Crystal & Space group & Functional & ρ$_{0λ}$ along the best axis [×10⁻¹⁶ Ω m²] \\
\hline
Ga$_{2}$Zn$_{7}$ & P$\bar{3}$1m & ML-r²SCAN & 7.2 \\
MgCa$_{6}$Ba$_{3}$ & P2$_{1}$/m & ML-r²SCAN & 51.2 \\
Ti$_{35}$N$_{36}$ & P$\bar{3}$1m & ML-r²SCAN & 12.6 \\
Sn$_{3}$Al$_{3}$Nb$_{2}$Sc$_{4}$ & Fmmm & ML-r²SCAN & 21.2 \\
Zn$_{6}$Rh$_{8}$Te & I4$_{1}$/amd & ML-r²SCAN & 13.3 \\
AlRuTb & Pnma & ML-r²SCAN & 12.7 \\
Ir$_{4}$La$_{2}$As$_{3}$P & P$\bar{4}$m2 & ML-r²SCAN & 16.8 \\
SnRhCr & P6$_{3}$/mmc & ML-r²SCAN & 12.7 \\
Fe$_{9}$HfCa$_{2}$ & R$\bar{3}$m & ML-r²SCAN & 15.6 \\
Pt3Rh4Li & C2/m & ML-r²SCAN & 6.39 \\
ZrHfB & Cmcm & ML-r²SCAN & 7.3 \\
ZrTi2Te & Pnma & ML-r²SCAN & 24.9 \\
AuMg$_{2}$Y & Cmcm & ML-r²SCAN & 12.8 \\
ZnNi$_{6}$Co & P4/mmm & ML-r²SCAN & 8.2 \\
InY$_{6}$S$_{4}$ & Cmcm & ML-r²SCAN & 24.1 \\
BaLaScAlCo2 & I4mm & ML-r²SCAN & 21.1 \\
Ca4Pt & Ibam & ML-r²SCAN & 21.9 \\
Pt$_{3}$PdGa$_{9}$In$_{3}$Ti$_{48}$ & P1 & ML-r²SCAN & 28.0 \\
CoNiGe & P3m1 & ML-r²SCAN & 11.3 \\
Y8AsRh3C4 & R-3m & ML-r²SCAN & 23.9 \\
Sn$_{2}$NpK$_{3}$Se$_{6}$ & C2/m & ML-r²SCAN+rVV10 & 48.6 \\
SbZr$_{2}$O$_{2}$ & I4/mmm & ML-r²SCAN & 14.5 \\
RhRuScY & P4mm & ML-r²SCAN & 10.9 \\
AlMn$_{2}$Te$_{6}$ & P$\bar{3}$1m & ML-r²SCAN+rVV10 & 28.3 \\